Q: What does ML-r2SCAN meta-GGA give for a-Ga0.22Lu0.18Se0.53S0.07 (remark: a learned potential made the glass)?
A: The low-frequency dielectric constant is 13.5.

Task: estimate the ML-r2SCAN meta-GGA result for a-Hf0.75Si0.16Ba0.09O1.91 (remark: a learned potential made the glass).
Answer: low-frequency dielectric constant 15.1

Task: estimate the ML-r2SCAN meta-GGA result for a-Y0.83Ti0.17O1.585 (remark: a learned potential made the glass).
Answer: low-frequency dielectric constant 19.7

Task: estimate the ML-r2SCAN meta-GGA result for a-As0.23Te0.19Se0.58 (remark: a learned potential made the glass).
Answer: low-frequency dielectric constant 15.0

Task: estimate the ML-r2SCAN meta-GGA result for a-In0.15Ge0.06Te0.59Se0.2 (remark: a learned potential made the glass).
Answer: low-frequency dielectric constant 27.8

Q: What does ML-r2SCAN meta-GGA give for a-La0.85Ba0.15O1.425 (remark: a learned potential made the glass)?
A: The low-frequency dielectric constant is 24.2.

Task: estimate the ML-r2SCAN meta-GGA result for a-Pd0.68Hg0.26N0.06 (ρ = 2.355 g/cm³) (remark: a learned potential made the glass).
Answer: low-frequency dielectric constant 18.0

Q: What does ML-r2SCAN meta-GGA give for a-AlBInSiOxNy (Al:B:In:Si = 70:13:12:5, O:N = 76:24) (remark: a learned potential made the glass)?
A: The low-frequency dielectric constant is 9.3.